Output of a DFT surrogate for possibly hypothetical materials.

C5H13ClN2O2S (P2_1/m), at 300 K; ML-r2SCAN meta-GGA; four phonon percent of heat carrying phonons scattering: 24
ZrK2As2S6 (P-3), at 300 K; ML-r2SCAN+rVV10; four phonon percent of heat carrying phonons scattering: 15
Hg2MnMg3OF11 (P2/m), at 300 K; ML-r2SCAN+U; four phonon percent of heat carrying phonons scattering: 15
Bi3MnCa4O12 (C2/m), at 300 K; ML-r2SCAN+U; four phonon percent of heat carrying phonons scattering: 10
Zr14Hf7Sr2Ba4O48 (Pm), at 300 K; ML-r2SCAN meta-GGA; four phonon percent of heat carrying phonons scattering: 9
Fe3LaBO6 (P1), at 300 K; ML-r2SCAN+rVV10; four phonon percent of heat carrying phonons scattering: 12
TiBa4As4 (P-43n), at 300 K; ML-r2SCAN+rVV10; four phonon percent of heat carrying phonons scattering: 5.1
PtY6O12 (R-3), at 300 K; ML-r2SCAN meta-GGA; four phonon percent of heat carrying phonons scattering: 7